Machine-learning estimates, not calculations

Q: What does ML-HSE06 give for a single Na interstitial adjacent to a vacancy left by a missing Hf atom in polar orthorhombic HfO2?
A: The energy lowering upon pairing, v_Hf(-2) + Na_i(+1) → v_Hf–Na_i(-1) is 2.37 eV.

Task: estimate the ML-predicted r2SCAN result for Sc substituting Si and migrating via a Si vacancy carrying total charge -1 in 4H-SiC.
Answer: migration barrier 4.18 eV